Estimates, from a fitted model

Each compound, then its ML-estimated melting point [K]
PrRb₂Br₅ | 913
Nb₈P₅ | 2409
CsSb₂ | 936
hexagonal ZrGeRh (space group P6₃/mmc, no. 194) | 2095
La2MnAg2S5 | 1439
Cs3CuBr5 | 752
BeS₂ | 1206
TbMo | 1591
SrRh | 1249
NaReS₄ | 823
Gd2SeS2 | 1917
tetragonal CsTcO₄ (space group I4₁/a, no. 88) | 811
Ru₀.₈₇Au₀.₁₃ | 2208
tetragonal Sr₂MgSn₂S₇ (space group P4̄2₁m, no. 113) | 1268
TeBr | 477
Co₅O₃ | 1487